All results below come from a machine-learned surrogate that estimates what the named method would give; none is a calculation or measurement. Some random noise has been added.

Property: relaxed separation work; system: an interface holding 4.4 atoms of O per square nanometre between In(101) and MgB2(10-11) (aluminium diboride structure) (remark: not checked against measurements); estimated r2SCAN value: 0.7 J/m².
Our estimated r2SCAN+rVV10 estimate of the work of separation (relaxed, with the impurity staying on whichever surface gives the lower energy) for TiN(001) on La-ended La2SiO5(010) (X1 oxyorthosilicate structure) with 12.9 atoms of C per square nanometre between them (remark: this method failed a lab check: a work of adhesion's change between two substrates) is about 0.5 J/m2.
The entry for the Ru-on-Ti substitution paired with interstitial H at nearest-neighbour distance in TiO2 (I41/amd) records the estimated HSE06 defect binding energy (pair and separate parts all uncharged, positive means bound) as 3.2 eV.
Estimated association energy (energy released on pairing, with all species neutral) for an extra Ta atom between lattice sites next to a single La atom replacing Zn in zinc-blende ZnTe (estimated HSE06): 0.8 eV.
For La(001) on YF3(010) (β-YF3 structure) with C at a dose of 1.2e15 cm^-2 trapped beneath the film (remark: not checked against measurements), the estimated r2SCAN relaxed separation work (lower of the values for leaving the impurity on the film or on the substrate) is 0.7 J/m2.
The table lists the estimated HSE06 pairing energy (isolated neutral defects minus neutral pair, positive if bound) for the N-on-O substitution adjacent to Ba at a site normally held by Zr in monoclinic ZrO2 as 0.99 eV.
Here the pair binding energy for a single Au interstitial in the first coordination shell of an extra Pd atom between lattice sites in Si (Fd-3m) (remark: all defects neutral) is given by estimated HSE06 as 1.21 eV.
The estimated HSE06 number for the neutral complex binding energy of the nearest-neighbour pair of Sb occupying one B site and a vacancy left by a missing B atom in BN (P63/mmc) is 6.35 eV.
Method: estimated HSE06; property: total binding energy (fully separated minus clustered, neutral charge states throughout); structure: the vacancy-centred BiSeV cluster in Ge (Fd-3m); value: 3.97 eV.
The estimated r2SCAN+rVV10 data give the relaxed separation work for a film of Ag(111) on TiN(001) (rock salt structure) with N at a coverage of 3/4 ML at the interface (remark: this method has passed no lab check, and failed one on pairs that react) as 0.3 J/m2.
Note that the estimated HSE06 binding energy (drop in energy from two distant neutral defects to one neutral pair) for the nearest-neighbour pair of the Se_O substitutional defect and La on the Sn sublattice in SnO2 (P42/mnm) is -0.27 eV.
With the estimated r2SCAN functional, the solute segregation energy (energy with the dopant at its preferred interface site less that with it in the semiconductor) for one F atom in an interstitial position at the Si(110) face beneath a layer of GdSi (remark: an idealized interface) works out to -3.1 eV.
Checked the estimated HSE06 pair dissociation energy (energy needed to split the neutral pair into isolated neutral defects) for a pair of adjacent defects in zinc-blende GaSb comprising interstitial Pd and interstitial Pt and got 0.8 eV.
Within estimated HSE06, the pair binding energy (neutral charge states, negative if unbound) for the 1NN complex of Co at an interstitial site with a substitutional Bi atom in Si (Fd-3m) comes to 0.2 eV.
Entry for a complex of the Zn interstitial and Zn at an interstitial site at nearest-neighbour separation in CeO2: estimated HSE06 neutral complex binding energy = 0.92 eV.
Note on a complex of one vacancy and four Sb on adjoining lattice sites in Ge (Fd-3m) after capturing the Ru_i defect (remark: all defects neutral): interstitial-to-cluster binding energy with estimated HSE06 is about 2.0 eV.
Density functional theory with estimated r2SCAN puts the dopant segregation energy for Bi substituting for Si where V3Si meets SiGe(001) (remark: an idealized interface) at -0.49 eV.
